Surrogate-model predictions

With estimated r2SCAN+rVV10, we obtain for Nb5Se4(110) on an Ag(100) substrate a work of separation of 1.19 J m-2.
With estimated r2SCAN+rVV10, we obtain for P63/mmc VP(10-10) on R-3m NaScO2(0001) (remark: this method failed a lab check: work of separation) a work of separation of 0.55 J m-2.
With estimated r2SCAN+rVV10, we obtain for fcc Co(110) on a CoSi(100) substrate a work of separation of 3.54 J m-2.
With estimated r2SCAN+rVV10, we obtain for cubic ZnS(110) on a CdP2(110) substrate a work of separation of 0.62 J m-2.
Calculations on LaMg3(100) on a KLaO2(0001) substrate with estimated r2SCAN+rVV10 (remark: this method failed a lab check: work of separation) yield a work of separation of 0.21 J m-2.
With estimated r2SCAN+rVV10, we obtain for ZnSnP2(100) on a ScF3(100) substrate a work of separation of 0.69 J m-2.
With estimated r2SCAN+rVV10, we obtain for SrPd2(111) on a NdS(100) substrate a work of separation of 1.28 J m-2.
Calculations on Pm-3m NbO(100) on C2/m Gd3BiO3(100) with estimated r2SCAN+rVV10 (remark: this method failed a lab check: work of separation) yield a work of separation of 2.14 J m-2.
Calculations on PdGe(111) on a Pd(100) substrate with estimated r2SCAN+rVV10 yield a work of separation of 3.78 J m-2.
Calculations on R-3m RbTbS2(0001) on P63/mmc MoTe2(0001) with estimated r2SCAN+rVV10 yield a work of separation of 0.23 J m-2.
Calculations on a film of Mg(0001) on Cu2O(111) with estimated r2SCAN+rVV10 (remark: this method failed a lab check: a work of adhesion's change between two substrates) yield a work of separation of 2.34 J m-2.
With estimated r2SCAN+rVV10, we obtain for a film of Au(111) on Si-terminated W5Si3(110) (remark: this method has passed no lab check, and failed one on pairs that react) a work of separation of 2.28 J m-2.
Calculations on Mn5Ge3(10-10) on a NiMnSb(110) substrate with estimated r2SCAN+rVV10 yield a work of separation of 2.41 J m-2.
With estimated r2SCAN+rVV10, we obtain for Pt2Ge(10-10) on a Cr2AlC(0001) substrate a work of separation of 4.54 J m-2.
With estimated r2SCAN+rVV10, we obtain for P63/mmc Os(0001) on F-43m YPtSb(100) (remark: this method failed a lab check: work of separation) a work of separation of 2.6 J m-2.
With estimated r2SCAN+rVV10, we obtain for MnAs(10-10) on a Ti8Se3(001) substrate a work of separation of 2.34 J m-2.
Calculations on P63/mcm Zr5Al3C(0001) on Pm-3m TmAu(111) with estimated r2SCAN+rVV10 yield a work of separation of 3.14 J m-2.
With estimated r2SCAN+rVV10, we obtain for Zr3Al3C5(0001) on a NaYS2(0001) substrate (remark: this method failed a lab check: work of separation) a work of separation of 0.49 J m-2.
With estimated r2SCAN+rVV10, we obtain for TiTc(100) on a δ-NbN(100) substrate a work of separation of 6.21 J m-2.
With estimated r2SCAN+rVV10, we obtain for NbIr(110) on a RbN3(001) substrate (remark: this method failed a lab check: work of separation) a work of separation of 1.39 J m-2.
Calculations on Ni3N(0001) on a TiTc(111) substrate with estimated r2SCAN+rVV10 yield a work of separation of 5.18 J m-2.
Calculations on C2/c Ta6S(001) on Pnma TiSi(110) with estimated r2SCAN+rVV10 yield a work of separation of 4.23 J m-2.
Calculations on Y2C(0001) on a rhombohedral LaAlO3(01-12) substrate with estimated r2SCAN+rVV10 (remark: this method failed a lab check: work of separation) yield a work of separation of 1.3 J m-2.
With estimated r2SCAN+rVV10, we obtain for a film of Sr(001) on CeO2(111) (remark: this method failed a lab check: a work of adhesion's change between two substrates) a work of separation of 1.76 J m-2.
With estimated r2SCAN+rVV10, we obtain for Fm-3m KBr(110) on P4/nmm CaHCl(001) a work of separation of 0.22 J m-2.
With estimated r2SCAN+rVV10, we obtain for Ti3B4(001) on a MgSiAs2(110) substrate (remark: this method failed a lab check: work of separation) a work of separation of 2.2 J m-2.
With estimated r2SCAN+rVV10, we obtain for Ti6O(0001) on a MgAu(110) substrate a work of separation of 3.08 J m-2.
Calculations on MoP(10-11) on a CaTi2O4(010) substrate with estimated r2SCAN+rVV10 yield a work of separation of 2.24 J m-2.
With estimated r2SCAN+rVV10, we obtain for Ba2SnO4(001) on an YCuO2(11-22) substrate a work of separation of 0.97 J m-2.
Calculations on P4/nmm NaMgAs(101) on Fm-3m CaSe(100) with estimated r2SCAN+rVV10 yield a work of separation of 0.87 J m-2.
Calculations on Pnma MoGe2(001) on Fddd RuAl2(111) with estimated r2SCAN+rVV10 (remark: this method failed a lab check: work of separation) yield a work of separation of 2.98 J m-2.
With estimated r2SCAN+rVV10, we obtain for DyCl3(010) on a ZnTe(111)B substrate a work of separation of 0.2 J m-2.